Crystal & Symmetry & Case & Method & Remark & Result \\
\hline
CaZrPd$_6$ & No. 123 & - & ML-r²SCAN & - & shear modulus 58 GPa \\
BaZnSnS$_4$ & No. 43 & point defect Fe$_{\mathrm{Sn}}$, in the growth regime where the defect forms most readily & ML-r²SCAN+rVV10 with HSE06 band edges & further charges may be stable & formation energy with Fermi level in mid gap 0.8 eV \\
In0.6875Al0.0625Ga0.25As/In0.5Al0.5As on InP(001) & - & - & ML-HSE06 + spin-orbit coupling & this method failed a lab check & electron barrier from the first layer into the second 0.6 eV \\
LiVS$_2$(GeS$_3$) & No. 19 & - & ML-r²SCAN & without LO-TO splitting & highest zone-center phonon frequency 517 cm-1 \\
CsCaCl$_3$ & No. 221 & - & ML-r²SCAN and r²SCAN+rVV10 & - & electronic permittivity 2.7 \\
α-FeSi$_2$ on Ge (111) & - & - & ML-r²SCAN & - & interface energy 1.6 J/m² \\
RaCu$_3$O$_4$ & No. 65 & point defect Ti$_{\mathrm{O}}$, in the growth regime where the defect forms most readily & ML-r²SCAN with HSE06 band edges & further charges may be stable & formation energy with Fermi level in mid gap 5.7 eV \\
Sr$_3$Mg$_4$In$_2$Ru$_3$Rh$_3$ & No. 119 & - & ML-r²SCAN & - & plasma frequency 2.7 eV \\
GdB2O4(OH) & P21/c & O and Gd on each other's sites, charge: 0 & ML-r²SCAN+rVV10 & - & energy to exchange two nearby atoms 9.7 eV \\
UAl$_{10}$OsRu & No. 63 & - & ML-r²SCAN & - & predicted band gap 0.0 eV \\
C$_6$H$_8$N$_4$S(1 0 0) & No. 15 & - & ML-r²SCAN+rVV10 & - & surface energy 0.1 J/m2 \\
SiEr(3 3 1) & No. 227 & - & ML-r²SCAN & - & work function 3.4 eV \\